Surrogate-model predictions

Within ML-estimated HSE06, the P_O–Coᵢ complex in InGaZnO₄ (IGZO) (#10) (chemically ordered alloy) is found to have an Eb for (P_O-Coᵢ)• formed from P_O× + Coᵢ• (positive if bound) of 1.06 eV. The Ca_Ga–Nᵢ complex in wurtzite gallium nitride (#186) was studied in estimated HSE06, where its Eb for (Ca_Ga-Nᵢ)′ formed from Ca_Ga′ + Nᵢ× (positive if bound) equals 0.42 eV. Within ML-predicted HSE06, Al on Si's site next to Bi on Si's site in diamond cubic Si (Fd-3m) is found to have an Eb for (Al_Si-Bi_Si)× formed from Al_Si′ + Bi_Si• (positive if bound) of 0.67 eV. Within estimated r2SCAN, Vac_O-mediated N_O diffusion in monoclinic hafnium oxide (q=+1) is found to have a migration barrier of 2.26 eV. The Ga_Al–Mn_Al complex in rhombohedral lanthanum aluminate was studied in estimated HSE06, where its Eb for neutral pair from neutral constituents (positive if bound) equals 0.08 eV. Within ML-HSE06, O on As's site next to interstitial Cr in CuAu-I ordered InGaAs2 (P-4m2) (an ordered alloy) is found to have an Eb for Fermi energy at mid-gap (positive if bound) of -0.08 eV. Within estimated HSE06, Vac_Ga-mediated Sr_Ga diffusion in β-gallium oxide (q=-4) is found to have a migration barrier of 2.27 eV. The Cl_C–Sc_Si complex in 4H-silicon carbide was studied in estimated HSE06 (remark: shallow levels aren't counted), where its trap level Et − Ev (0/-) equals 2.84 eV. A vacancy of O next to interstitial Fe in alpha-SnO (P4/nmm) was studied in ML-HSE06, where its Eb for (Vac_O-Feᵢ)•• formed from Vac_O× + Feᵢ•• (positive if bound) equals 1.03 eV. La on Zr's site next to W on Zr's site in monoclinic ZrO2 (P21/c) was studied in ML-estimated HSE06, where its Eb for Fermi level at the host's own trapped hole's level (positive if bound) equals 0.08 eV. Within ML-estimated HSE06, the Ga_Zn–Sr_Zn complex in wurtzite zinc oxide (#186) is found to have an Eb for Fermi energy at mid-gap (positive if bound) of 0.05 eV. Co migration by the vacancy mechanism in Ge (Fd-3m) (diamond-cubic, on Ge's site, paired with a vacancy of Ge, charge -1) was studied in ML-HSE06, where its migration barrier equals 1.14 eV. The Sn_C–Niᵢ complex in cubic diamond (carbon) was studied in surrogate HSE06 (remark: shallow levels aren't counted), where its trap level Et − Ev (+/0) equals 2.1 eV. The Cuᵢ–Liᵢ complex in tetragonal rutile tin dioxide was studied in surrogate HSE06, where its Eb for (Cuᵢ-Liᵢ)••• formed from Cuᵢ•• + Liᵢ• (positive if bound) equals -0.55 eV. Within ML-HSE06, the Al_Zr–As_Hf complex in ordered Hf₀.₅Zr₀.₅O₂ (#7) (chemically ordered alloy) is found to have an Eb for Fermi level at the host's own trapped hole's level (positive if bound) of 0.39 eV. The Ta_Al–Naᵢ complex in 2H-aluminum nitride was studied in estimated HSE06, where its Eb for (Ta_Al-Naᵢ)••• formed from Ta_Al•• + Naᵢ• (positive if bound) equals -0.96 eV. Within estimated HSE06, the W_B–Liᵢ complex in h-boron nitride is found to have an Eb for Fermi energy at mid-gap (positive if bound) of 0.12 eV. Within ML-predicted HSE06, the Ga_In–Cᵢ complex in cubic indium oxide is found to have an Eb for Fermi level at the host's own trapped hole's level (positive if bound) of 0.87 eV. Within ML-HSE06, the Y_W–Nᵢ complex in tungstenite (tungsten disulfide) (#194) is found to have an Eb for Fermi energy at the conduction band edge (positive if bound) of -0.01 eV. Within surrogate HSE06, the Be_Ga–Re_Ga complex in zinc blende gallium arsenide is found to have an Eb for (Be_Ga-Re_Ga)× formed from Be_Ga′ + Re_Ga• (positive if bound) of 0.28 eV. The Si_O–Vac_O complex in anatase (titanium dioxide) was studied in ML-predicted HSE06 (remark: shallow levels aren't counted), where its trap level Et − Ev (6+/2+) equals 2.79 eV. Within estimated r2SCAN, Sbᵢ migration in θ-alumina (q=+3) is found to have a migration barrier of 1.44 eV. Within surrogate HSE06, interstitial H next to interstitial vanadium (V, which isn't a vacancy) in α-quartz SiO2 (P3221) (remark: shallow levels aren't counted) is found to have a trap level Et − Ev (+/0) of 4.87 eV. Within estimated r2SCAN, Znᵢ migration in zinc blende aluminum arsenide (q=0) is found to have a migration barrier of 0.8 eV. Within ML-estimated HSE06, the Nb_Mg–Sc_Mg complex in MgO (magnesium oxide) (#225) (remark: shallow levels aren't counted) is found to have a trap level Et − Ev (2+/+) of 4.87 eV. The Nb_Ce–W_Ce complex in ceria (CeO₂) was studied in estimated HSE06, where its Eb for (Nb_Ce-W_Ce)′ formed from Nb_Ce′ + W_Ce× (positive if bound) equals 0.36 eV. The C_O–Zr_Be complex in wurtzite beryllium oxide was studied in ML-predicted HSE06, where its Eb for (C_O-Zr_Be)′ formed from C_O′′ + Zr_Be• (positive if bound) equals 2.91 eV. Alᵢ migration in bixbyite yttrium oxide (q=-1) was studied in estimated r2SCAN, where its migration barrier equals 1.21 eV. Within surrogate HSE06, the Ag_La–Si_La complex in hexagonal lanthanum oxide is found to have an Eb for neutral pair from neutral constituents (positive if bound) of 4.15 eV. B on Si's site next to Se on Si's site in zinc-blende SiGe (F-43m) (an ordered alloy) was studied in estimated HSE06, where its Eb for Fermi energy at mid-gap (positive if bound) equals 0.48 eV. Within ML-estimated HSE06, interstitial vanadium diffusion in zinc blende boron arsenide (q=0) is found to have a migration barrier of 2.51 eV.